| Compound | Functional | Remark | n-SBH [eV] |
|---|---|---|---|
| cubic TaN (100) on top of PbF$_4$ (001) | ML-r2SCAN+rVV10 with HSE06 band edges | this method failed a lab check | 0.00 |
| Ag (111) on top of CaGe$_2$O$_5$ (10$\bar{1}$) | ML-r2SCAN+rVV10 with HSE06 band edges | this method failed a lab check | 1.66 |